Estimated by a model fitted to DFT

Q: What does surrogate r2SCAN+rVV10 give for Pt2Si(112) grown on RuIn3(101) (remark: this method failed a lab check: work of separation)?
A: The work of separation is 2.66 J/m².

Q: What does surrogate r2SCAN+rVV10 give for YSe(100) grown on Li(110)?
A: The work of separation is 0.72 J/m².

Task: estimate the surrogate r2SCAN+rVV10 result for Ho2O2Se(01-11) grown on Sb2Te3(0001).
Answer: work of separation 0.29 J/m²

Task: estimate the surrogate r2SCAN+rVV10 result for Co2FeAl(110) grown on SrNb4O6(001).
Answer: work of separation 1.61 J/m²

Q: What does surrogate r2SCAN+rVV10 give for Ti5Si4(001) grown on BaNbO3(100)?
A: The work of separation is 2.52 J/m².